Machine-learning estimates, not calculations

Formula & Symmetry & System & Theory & Remark & Result \\
\hline
wurtzite GaN & - & nearest-neighbour configuration of a single Mn interstitial and a single F atom replacing N & ML-estimated HSE06 & - & association energy for F_N(+2) + Mn_i(0) → F_N–Mn_i(+2) 0.39 eV \\
low quartz (SiO2) & - & calcium in place of one silicon atom next to interstitial oxygen & ML-predicted HSE06 & - & binding energy for all-neutral constituents 2.58 eV \\
zinc-blende BAs & - & Pd_i carrying total charge 0 & surrogate r2SCAN & - & rate-limiting migration barrier 1.13 eV \\
cubic BN & - & single Co interstitial as a nearest neighbour of Si at a site normally held by B & surrogate HSE06 & - & binding energy of the pair in charge state +1 0.56 eV \\
wurtzite BeO & - & nearest-neighbor pair of a H_i interstitial and substitutional I on the O sublattice & estimated HSE06 & shallow levels aren't counted & ε(+2/0) measured down from the conduction band edge 4.95 eV \\
monoclinic HfO2 & P21/c & As on Hf's site next to W on Hf's site & ML-predicted HSE06 & shallow levels aren't counted & thermodynamic charge transition level (0/-1) from the valence band 3.88 eV \\
fluorite CaF2 & - & C_Ca-Si_Ca pair & ML-HSE06 & - & binding energy of the neutral pair 3.21 eV \\
AlAs & F-43m & vacancy-mediated Ga diffusion, zinc-blende, on Al's site, paired with a vacancy of Al, charge -3 & ML-predicted r2SCAN & - & kinetic barrier to long-range diffusion 1.97 eV \\
alpha-Al2O3 & R-3c & B_Al-Be_Al complex & surrogate HSE06 & - & binding energy (positive if they attract) (B_Al(0) + Be_Al(-1) → B_Al–Be_Al(-1)) 0.14 eV \\
bixbyite Sc2O3 & - & As at a site normally held by Sc paired with Cu substituting for Sc at nearest-neighbour distance & surrogate HSE06 & shallow levels aren't counted & ε(-2/-4) − E_V 4.9 eV \\
bulk 2H-WSe2 & - & Be on W's site next to interstitial C & estimated HSE06 & - & binding energy with the Fermi level at mid-gap 2.99 eV \\
bixbyite In2O3 & - & one Re atom in place of a host In atom paired with F substituting for O at nearest-neighbour distance & ML-estimated HSE06 & - & binding energy of the +4 complex -1.14 eV \\
alpha-quartz GeO2 & P3121 & zirconium substituting for germanium paired with interstitial lithium & ML-predicted HSE06 & - & binding energy for E_F pinned at mid-gap 0.15 eV \\
zinc-blende GaAs & - & tungsten at a gallium site beside tin at a gallium site & estimated HSE06 & - & binding energy with pair and constituents neutral 0.37 eV \\
B4 ZnO & - & vacant Zn site immediately neighbouring an interstitial Cu atom & estimated HSE06 & - & energy lowering upon pairing, v_Zn(-1) + Cu_i(+2) → v_Zn–Cu_i(+1) 3.22 eV \\
silicon & - & single Cu interstitial as a nearest neighbour of one N atom in place of a host Si atom & ML-estimated HSE06 & - & binding energy (Fermi level at the conduction band's bottom) 1.4 eV \\
wurtzite AlN & - & O_i defect next to a single Cr interstitial & ML-HSE06 & shallow levels aren't counted & transition level above valence band (+2/+1) 1.66 eV \\
hexagonal La2O3 & - & O vacancy and the Ca_La substitutional defect on neighbouring sites & ML-HSE06 & shallow levels aren't counted & transition level above valence band (+1/0) 3.97 eV \\
bulk 2H-WS2 & - & extra, interstitial fluorine atom beside calcium in place of one tungsten atom & surrogate HSE06 & - & binding energy of the complex formed via Ca_W(0) + F_i(-1) → Ca_W–F_i(-1) 0.96 eV \\
Co & - & N_Co bound to a nearest-neighbour Co vacancy, hcp & ML-r2SCAN & - & kinetic barrier to long-range diffusion 0.96 eV \\
3C-SiC & - & extra Cl atom between lattice sites and one Ti atom in place of a host C atom on neighbouring sites & estimated HSE06 & - & association energy for Ti_C(+1) + Cl_i(+1) → Ti_C–Cl_i(+2) 0.71 eV \\
β-Ga2O3 & - & As_Ga-H_i complex & ML-predicted HSE06 & - & defect-pair binding energy for As_Ga(+2) + H_i(+1) → As_Ga–H_i(+3) -0.62 eV \\
C-type Y2O3 & - & Cd replacing an Y atom paired with an extra, interstitial Li atom & ML-estimated HSE06 & - & binding energy in the neutral charge state 5.09 eV \\
tetragonal SrTiO3 & - & Ge on Ti's site next to Mo on Sr's site & surrogate HSE06 & shallow levels aren't counted & (+3/+2) level measured from the valence band maximum 1.65 eV \\
litharge-type SnO & - & nearest-neighbour configuration of Si occupying one Sn site and the Cd_Sn substitutional defect & surrogate HSE06 & - & binding energy (positive if they attract) (Cd_Sn(0) + Si_Sn(0) → Cd_Sn–Si_Sn(0)) 0.23 eV \\
HfSiO4 & I41/amd & complex of the In-on-Hf substitution and the N_O substitutional defect at nearest-neighbour separation & estimated HSE06 & shallow levels aren't counted & 0/-1 level relative to the VBM 1.91 eV \\
germanium & - & Al_Ge substitution next to a sodium atom at an interstitial site & ML-HSE06 & - & pair binding energy at total charge 0 0.38 eV \\
MgO & Fm-3m & single Be atom replacing Mg in the first coordination shell of a single B atom replacing Mg & ML-estimated HSE06 & shallow levels aren't counted & transition level for 0/-1 relative to the VBM 5.67 eV \\
zinc-blende GaP & F-43m & complex of Ag substituting for Ga and Mg substituting for Ga & ML-estimated HSE06 & shallow levels aren't counted & ε(0/-1) referenced to the valence band edge 0.1 eV \\
HfZrO4 & Pc & complex of the O monovacancy and one Be atom in place of a host Hf atom at nearest-neighbour separation, an ordered alloy & ML-HSE06 & - & energy lowering upon pairing, Be_Hf(0) + v_O(+2) → Be_Hf–v_O(+2) 1.82 eV \\
GaSb & - & substitutional La on the Ga sublattice diffusing with a Ga vacancy in the -1 charge state, zinc-blende & ML-estimated r2SCAN & - & energy barrier for diffusion (excluding formation) 2.12 eV \\
TiN & - & N-site In with an adjacent N vacancy, rock-salt & ML-r2SCAN & - & migration barrier 3.69 eV \\